{"formula": "RuLa/Al2O3", "xc": "ML-DFT-r2SCAN", "remark": "a learned potential made the glass; this method failed a lab check", "effective work function [eV]": 3.3}
{"formula": "Si3Nb/Al2O3", "xc": "ML-DFT-r2SCAN", "remark": "a learned potential made the glass; this method failed a lab check", "effective work function [eV]": 4.1}
{"formula": "largely disordered CrZr/ZrO2", "xc": "ML-DFT-r2SCAN", "remark": "a learned potential made the glass; this method failed a lab check", "effective work function [eV]": 3.6}
{"formula": "Cd3Hf/Al2O3", "xc": "ML-DFT-r2SCAN", "remark": "a learned potential made the glass; this method failed a lab check", "effective work function [eV]": 3.7}
{"formula": "Re3Pt on amorphous HfO2", "xc": "ML-DFT-r2SCAN", "remark": "a learned potential made the glass; this method failed a lab check", "effective work function [eV]": 4.3}
{"formula": "Be3Sc/SiO2", "xc": "ML-DFT-r2SCAN", "remark": "a learned potential made the glass; this method failed a lab check", "effective work function [eV]": 3.4}
{"formula": "TaZr/HfO2", "xc": "ML-DFT-r2SCAN", "remark": "a learned potential made the glass; this method failed a lab check", "effective work function [eV]": 3.6}
{"formula": "largely disordered Ca3Sc/Al2O3", "xc": "ML-DFT-r2SCAN", "remark": "a learned potential made the glass; this method failed a lab check", "effective work function [eV]": 3.2}
{"formula": "crystalline GaRe on amorphous HfO2 with 2 O/nm² between them", "xc": "ML-DFT-r2SCAN", "remark": "a learned potential made the glass; this method failed a lab check", "effective work function [eV]": 4.5}
{"formula": "IrNi/HfSiO4", "xc": "ML-DFT-r2SCAN", "remark": "a learned potential made the glass; this method failed a lab check", "effective work function [eV]": 4.8}
{"formula": "Al3Y/HfO2", "xc": "ML-DFT-r2SCAN", "remark": "a learned potential made the glass; this method failed a lab check", "effective work function [eV]": 3.4}
{"formula": "crystalline TiYN2/Al2O3, with 4.5 interfacial O atoms per nm²", "xc": "ML-DFT-r2SCAN", "remark": "a learned potential made the glass; this method failed a lab check", "effective work function [eV]": 4.6}